Predictions of a model fitted to DFT.

When the interface of AlₓGa₁₋ₓN (x = 0.5) with GaAs, strained to GaN (0001) is calculated with ML-HSE06+SOC (remark: this method failed a lab check), the conduction band offset E_c(second layer) − E_c(first layer) is -0.64 eV. We ran ML-HSE06+SOC on Zn0.3125Cd0.6875Se/MgS0.3125Se0.4375Te0.25 on GaSb(001) (remark: this method failed a lab check) and found that its conduction band offset E_c(second layer) − E_c(first layer) is 1.15 eV. We ran ML-HSE06+SOC on Hg0.5Mg0.5Te/Hg0.125Mg0.875Te on CdTe(110) (remark: this method failed a lab check) and found that its conduction band offset E_c(second layer) − E_c(first layer) is 0.77 eV. We ran ML-HSE06+SOC on the interface of InₓAl₁₋ₓP (x = 0.125) with Cd₀.₄₃₇₅Mg₀.₅₆₂₅S₀.₈₁₂₅Se₀.₁₈₇₅, strained to In₀.₆₂₅Ga₀.₃₇₅P (110) (remark: this method failed a lab check) and found that its conduction band offset E_c(second layer) − E_c(first layer) is -0.15 eV. When the interface of Si₁₋ₓGeₓ (x = 0.9375) with Ge, strained to Si₀.₂₅Ge₀.₇₅ (001) is calculated with ML-HSE06+SOC (remark: this method failed a lab check), the conduction band offset E_c(second layer) − E_c(first layer) is -0.01 eV. When the interface of AlₓGa₁₋ₓP (x = 0.0625) with AlₓGa₁₋ₓSb (x = 0.6875), strained to GaSb (001) is calculated with ML-HSE06+SOC (remark: this method failed a lab check), the conduction band offset E_c(second layer) − E_c(first layer) is 1.07 eV. We ran ML-HSE06+SOC on the interface of InAs with Al₀.₆₂₅Ga₀.₃₇₅As₀.₁₂₅Sb₀.₈₇₅, strained to GaSb (110) (remark: this method failed a lab check) and found that its conduction band offset E_c(second layer) − E_c(first layer) is 1.38 eV. When the interface of Ge₁₋ₓSnₓ (x = 0.125) with Si₀.₃₁₂₅Ge₀.₅₆₂₅Sn₀.₁₂₅, strained to Ge₀.₉Sn₀.₁ (001) is calculated with ML-HSE06+SOC (remark: this method failed a lab check), the conduction band offset E_c(second layer) − E_c(first layer) is 0.19 eV. We ran ML-HSE06+SOC on the interface of In₀.₂₅Al₀.₆₂₅Ga₀.₁₂₅Sb with AlAs, strained to GaAs (001) (remark: this method failed a lab check) and found that its conduction band offset E_c(second layer) − E_c(first layer) is 0.15 eV. We ran ML-HSE06+SOC on the interface of InAs₁₋ₓSbₓ (x = 0.5) with In₀.₄₃₇₅Al₀.₅₆₂₅P₀.₆₂₅Sb₀.₃₇₅, strained to GaAs₀.₁₂₅Sb₀.₈₇₅ (001) (remark: this method failed a lab check) and found that its conduction band offset E_c(second layer) − E_c(first layer) is 0.73 eV. When the interface of MgS with HgₓMg₁₋ₓS (x = 0.125), strained to Ge (110) is calculated with ML-HSE06+SOC (remark: this method failed a lab check), the conduction band offset E_c(second layer) − E_c(first layer) is -0.69 eV. When the interface of GaSb with In₀.₂₅Ga₀.₇₅As₀.₃₁₂₅Sb₀.₆₈₇₅, strained to In₀.₀₆₂₅Ga₀.₉₃₇₅Sb (001) is calculated with ML-HSE06+SOC (remark: this method failed a lab check), the conduction band offset E_c(second layer) − E_c(first layer) is -0.38 eV. We ran ML-HSE06+SOC on the interface of Si with Si₁₋ₓGeₓ (x = 0.78125), strained to AlP₀.₅₆₂₅Sb₀.₄₃₇₅ (001) (remark: this method failed a lab check) and found that its conduction band offset E_c(second layer) − E_c(first layer) is 0.60 eV. When In0.0625Al0.25Ga0.6875As/In0.0625Ga0.9375P on In0.25Ga0.75As(001) is calculated with ML-HSE06+SOC (remark: this method failed a lab check), the conduction band offset E_c(second layer) − E_c(first layer) is -0.05 eV. We ran ML-HSE06+SOC on the interface of AlₓGa₁₋ₓSb (x = 0.1875) with In₀.₁₂₅Al₀.₃₇₅Ga₀.₅Sb, strained to InAs₀.₆₈₇₅Sb₀.₃₁₂₅ (001) (remark: this method failed a lab check) and found that its conduction band offset E_c(second layer) − E_c(first layer) is 0.20 eV. When In0.9375Ga0.0625As0.9375Sb0.0625/In0.25Al0.5Ga0.25Sb on GaSb(001) is calculated with ML-HSE06+SOC (remark: this method failed a lab check), the conduction band offset E_c(second layer) − E_c(first layer) is 1.34 eV. We ran ML-HSE06+SOC on In0.0625Ga0.9375As/Al0.875Ga0.125As0.8125Sb0.1875 on GaAs(001) (remark: this method failed a lab check) and found that its conduction band offset E_c(second layer) − E_c(first layer) is 0.18 eV. We ran ML-HSE06+SOC on In0.8125Ga0.1875As/Al0.625Ga0.375As0.3125Sb0.6875 on InP(001) (remark: this method failed a lab check) and found that its conduction band offset E_c(second layer) − E_c(first layer) is 1.15 eV. We ran ML-HSE06+SOC on the interface of InAs₁₋ₓPₓ (x = 0.5) with HgₓMg₁₋ₓS (x = 0.5), strained to GaSb (001) (remark: this method failed a lab check) and found that its conduction band offset E_c(second layer) − E_c(first layer) is 0.11 eV. When the interface of CdS with MgS, strained to MgS (001) is calculated with ML-HSE06+SOC (remark: this method failed a lab check), the conduction band offset E_c(second layer) − E_c(first layer) is 1.49 eV. When In0.5Ga0.5As/In0.75Al0.25As0.625P0.375 on InP(110) is calculated with ML-HSE06+SOC (remark: this method failed a lab check), the conduction band offset E_c(second layer) − E_c(first layer) is 0.35 eV. We ran ML-HSE06+SOC on the interface of InₓGa₁₋ₓN (x = 0.0625) with HgO, strained to GaN (0001) (remark: this method failed a lab check) and found that its conduction band offset E_c(second layer) − E_c(first layer) is -1.08 eV. When the interface of InP₁₋ₓSbₓ (x = 0.4375) with AlAs₁₋ₓSbₓ (x = 0.875), strained to GaSb (110) is calculated with ML-HSE06+SOC (remark: this method failed a lab check), the conduction band offset E_c(second layer) − E_c(first layer) is 0.91 eV. When the interface of Ge with AlₓGa₁₋ₓAs (x = 0.5), strained to GaAs (001) is calculated with ML-HSE06+SOC (remark: this method failed a lab check), the conduction band offset E_c(second layer) − E_c(first layer) is 0.29 eV.